ML-r2SCAN+rVV10 gives Sc2ZnNiTe6 (Pmc21) a heat of formation of -0.80 eV/atom.